# Predictions of a model fitted to DFT for materials that may not exist

Ba8ZnPtMg2 [P2/m, No. 10] by ML-r²SCAN → plasma frequency 1.70 eV
Ca2ZrPd9 [P4/mmm, No. 123] by ML-r²SCAN → plasma energy in r2SCAN 3.88 eV
Y2NiGe4 [Immm] by ML-r²SCAN → plasma frequency 3.69 eV
Zr2RuPd2 [I4/mmm, No. 139] by ML-r²SCAN → plasma frequency 4.20 eV
Ti3BSe2 [P63/mmc, No. 194] by ML-r²SCAN → plasma energy in r2SCAN 2.88 eV
AlNiPdSn [F-43m, No. 216] by ML-r²SCAN → plasma frequency 6.75 eV
ScPd9Zn2 [P4/mmm, No. 123] by ML-r²SCAN → plasma frequency 4.26 eV
Sc2Al3Si2 [C2/m] by ML-r²SCAN → plasma frequency 4.36 eV
Mg2Bi3PtSi4 [P-4m2] by ML-r²SCAN → plasma frequency 4.43 eV
LaY14Mg [Amm2] by ML-r²SCAN, from the Fermi surface → mean plasma frequency 1.35 eV
In9Ni5Rh3Au [R-3m, No. 166] by ML-r²SCAN → plasma frequency 5.08 eV
PaPdGa6 [C2/m, No. 12] by ML-r²SCAN → plasma frequency 3.78 eV
TiFe5 [Cmmm] by ML-r²SCAN → plasma frequency 4.72 eV
Hf2V4Al3C3 [C2/c, No. 15] by ML-r²SCAN → plasma frequency 2.35 eV
Pd3Tl [Pm-3m, No. 221] by ML-r²SCAN → plasma frequency 4.58 eV
CuFe3Ni6 [P21/m, No. 11] by ML-r²SCAN → plasma frequency 5.67 eV